# Output of a DFT surrogate for known or invented materials

Crystal, Space group, Theory, Remark, Result
Zr2TiC3, P-3m1, ML-r2SCAN, -, B/G ratio 1.36
Pt6RhGa2, P-62m, ML-r2SCAN, -, C33 282 GPa
Ac2Bi2(HP5O16)(PO4)2, "P2_1/m, #11", ML-r2SCAN, -, energy separation between the two highest valence bands 0.003 eV
Bf-TiB, -, ML-r2SCAN, -, bare conduction-electron plasma energy E_p 4.86 eV
Sr2Ca2Ce3Ag3F16, C2/m, ML-r2SCAN, -, C66 25.2 GPa
Cu2Fe9O13, "P-1, #2", ML-r2SCAN+U, -, energy separation to the next valence band of the same spin 0.021 eV
Ni2Pt3Ag, P4/mmm, ML-r2SCAN, -, minimum plasma frequency 5.49 eV
layered LiNbO2(0001) with a zinc-blende ZnTe(110) overlayer, -, ML-r2SCAN+rVV10, -, interface dipole barrier 1.84 eV
Os(0001) bonded to Sc-terminated ScB2(0001) (aluminium diboride structure), -, ML-r2SCAN+rVV10, this method failed a lab check, work of adhesion (limited to the metal's work of cohesion) 4.64 J/m^2
Zn2PO3N, "Pnma, #62", ML-r2SCAN, -, longitudinal elastic wave velocity (v_l) 6.27 km/s
CaNaPd4, I4/mcm, ML-r2SCAN, -, phonon cut-off frequency ν_max 240 cm-1
Ni2BaAs6, "Pa-3, #205", ML-HSE06, -, density ρ 6.51 g/cm^3
K2YBiTe4, "P2/m, #10", ML-r2SCAN+rVV10 and r2SCAN, -, e⁻ polaron binding energy 22 meV
YMo2Si2C, "P4/mmm, #123", ML-r2SCAN, -, imaginary part of the interband dielectric function at 0.75 eV 33.3
Cu2PtS3, Cmc21, ML-r2SCAN, -, density ρ 6.63 g/cm^3
Ce2BeGe2, "P4/mbm, #127", ML-r2SCAN, -, DOS at E_F 0.76 per eV per atom
Sr2BeO3, "I-4m2, #119", ML-HSE06, -, magnetic moment 0.000 μ_B/atom
amorphous LaTaZrOx (La:Ta:Zr = 61:32:7), -, ML-r2SCAN+rVV10, a learned potential made the glass, average bond length 2.332 Å
"In0.125Al0.6875Ga0.1875As0.875P0.125–AlSb0.4375As0.5625 heterointerface, coherently strained to (001)-oriented Al0.1875Ga0.8125As", -, ML-HSE06 with spin–orbit coupling, -, predicted bandgap of In0.125Al0.6875Ga0.1875As0.875P0.125 1.92 eV
Zn2AsCl, I-42d, ML-r2SCAN+rVV10 shifted to the HSE06 gap, -, refractive index along the c axis at 589 nm 2.68
Au2VGe2, "C2/m, #12", ML-r2SCAN, -, imaginary part of the interband dielectric function at 0.75 eV 36.9
Gd2TiO5, "P2_1/c, #14", ML-r2SCAN, -, elastic modulus 112 GPa
Sc2PdAu3, "R-3m, #166", ML-r2SCAN, -, longitudinal elastic wave velocity (v_l) 3.94 km/s
Zr2GeSnS2, "P-4m2, #115", ML-PBEsol, -, N(E_F) 0.182 per eV per atom